Learned estimates of DFT results for possibly hypothetical materials.

compound	functional	interface energy E_int [J/m²]
InBi/3C-SiC (100) Schottky contact	ML-r2SCAN meta-GGA	1.73
Ta3Au/Ge (110) Schottky contact	ML-r2SCAN meta-GGA	0.79
NbNi3/AlP (001) Schottky contact	ML-r2SCAN meta-GGA	0.84
V3Rh/SiGe (110) Schottky contact	ML-r2SCAN meta-GGA	0.51
ZrCr2 on AlP(001)	ML-r2SCAN meta-GGA	0.10
GdB2 on AlAs(001)	ML-r2SCAN meta-GGA	0.28
WN/SiGe (110) Schottky contact	ML-r2SCAN meta-GGA	-1.16
InP3 on InGaP2(001)	ML-r2SCAN meta-GGA	0.74